Calculated results with some random noise added

Task: estimate the approximate HSE06 result for a C atom occupying an Al site next to Ge in place of one Al atom in α-Al2O3 [R-3c].
Answer: binding energy (positive if they attract) (C_Al(0) + Ge_Al(+1) → C_Al–Ge_Al(+1)) 0.87 eV

Q: What does approximate HSE06 give for C substituting for Si and an interstitial O atom on neighbouring sites in diamond cubic Si?
A: The neutral-state association energy is 0.59 eV.

Task: estimate the approximate HSE06 result for Hf substituting for Zr next to an interstitial O atom in monoclinic ZrO2.
Answer: energy lowering upon pairing, Hf_Zr(0) + O_i(0) → Hf_Zr–O_i(0) 0.04 eV

Q: What does approximate HSE06 give for the nearest-neighbour configuration of one C atom in place of a host Ga atom and Sn on the Ga sublattice in α-GaN?
A: The binding energy (positive if they attract) (Fermi level at the valence band's top) is -0.33 eV.

Task: estimate the approximate HSE06 result for a nearest-neighbor pair of a H atom at an interstitial site and a H interstitial in α-quartz SiO2.
Answer: binding energy (positive if they attract) (H_i(-1) + H_i(+1) → H_i–H_i(0)) 4.07 eV

Task: estimate the approximate HSE06 result for Hf at a site normally held by In directly beside the In monovacancy in InGaZnO4 [P2/m] (an ordered alloy) (remark: the host may rearrange around Hf_In–v_In(+1); Hf_In–v_In can rearrange into a lower defect; the host may rearrange around v_In(0)).
Answer: stabilization energy of the pair in Hf_In(+1) + v_In(0) → Hf_In–v_In(+1) 0.69 eV

Q: What does approximate HSE06 give for Mg substituting for Ga immediately neighbouring the N-on-O substitution in beta-Ga2O3 [C2/m]?
A: The complex binding energy, Mg_Ga(-1) + N_O(-1) → Mg_Ga–N_O(-2) is -0.81 eV.

Q: What does approximate HSE06 give for P on Ge's site next to Y on Ge's site in quartz-type GeO2 (remark: Y_Ge can rearrange into a lower defect)?
A: The equilibrium binding energy at mid-gap is 1.34 eV.

Q: What does approximate HSE06 give for a single Ti atom replacing Si paired with a single Mg atom replacing Si at nearest-neighbour distance in 4H-SiC [P63mc]?
A: The fixed-charge binding energy (q = -2) is -0.22 eV.

Task: estimate the approximate HSE06 result for W on the Hf sublattice immediately neighbouring substitutional Al on the Hf site in HfZrO4 [Pc] (an ordered alloy).
Answer: complex binding energy, Al_Hf(-1) + W_Hf(+2) → Al_Hf–W_Hf(+1) 0.36 eV

Q: What does approximate HSE06 give for the Al_Hf-Ta_Hf complex in monoclinic HfO2 (remark: the host may rearrange around Al_Hf–Ta_Hf(+2); the host may rearrange around Al_Hf(+1))?
A: The energy released by the reaction Al_Hf(+1) + Ta_Hf(+1) → Al_Hf–Ta_Hf(+2) is 0.04 eV.

Q: What does approximate HSE06 give for the Hf_La substitutional defect as a nearest neighbour of N occupying one O site in A-type La2O3 (remark: a level of Hf_La–N_O(-1) may be missing; a level of Hf_La(0) may be missing)?
A: The association energy for Hf_La(0) + N_O(-1) → Hf_La–N_O(-1) is 0.23 eV.

Q: What does approximate HSE06 give for the Y-on-Al substitution and Y occupying one Al site side by side in wurtzite AlN?
A: The fixed-charge binding energy (q = +1) is -0.12 eV.

Q: What does approximate HSE06 give for B on Ga's site next to Ga on As's site in zinc-blende GaAs [F-43m] (remark: B_Ga–Ga_As can rearrange into a lower defect)?
A: The E_B (neutral) is 0.02 eV.

Q: What does approximate HSE06 give for the Ca_Y-V_Y complex in bixbyite Y2O3 (remark: the host may rearrange around Ca_Y–v_Y(+1); the host may rearrange around v_Y(+2); a lower state of v_Y(+2) may be missing)?
A: The energy released by the reaction Ca_Y(-1) + v_Y(+2) → Ca_Y–v_Y(+1) is 0.37 eV.

Task: estimate the approximate HSE06 result for the F_O-In_Sn complex in alpha-SnO [P4/nmm].
Answer: binding energy (positive if they attract) (between neutral defects) 1.13 eV